Estimates, from a fitted model

# ML-estimated band-gap energy [eV]; ML-estimated shear modulus μ [GPa]; ML-estimated volume per atom [Å³]; ML-estimated Debye temperature Θ_D [kelvins]
Rb0.97Cs0.03GeCl3, 3.9, 6.4, 31.0, 157
R-3 Mg13Si10H12O34F10, 8.1, 57, 9.72, 662
Hf0.9O1.9Y0.1, 5.8, 94, 11.62, 456
Gd0.2Y0.8VO4, 3.7, 50.0, 13.48, 447
Sr6TeSe4.25S0.75, 3.5, 28.6, 30.8, 251
KCu2ScSe3, 1.3, 23.2, 21.8, 235
K5.9Rb0.1MnS4, 2.5, 11.1, 29.7, 238
Al2NiS4, 1.5, 29.8, 18.37, 346